Compound & Method & Remark & Formation energy [eV atom⁻¹] \\
\hline
amorphous In47Al27Si26 oxide & ML-r2SCAN+rVV10 & a learned potential made the glass & -2.48 \\
a-N77Mo23 (2.981 g/cm3) & ML-r2SCAN+rVV10 & a learned potential made the glass & 0.03 \\